Learned estimates of DFT results for possibly hypothetical materials.

ML-r²SCAN+rVV10 run on Mo₂GaC(10-12) with a PdAs₂(100) overlayer (remark: this method failed a lab check) finished: work of separation = 2.5 J/m²